{"formula": "Cs2SrF4", "sg": "No. 64", "xc": "ML-r2SCAN+rVV10", "CBM effective mass [m₀]": 0.49}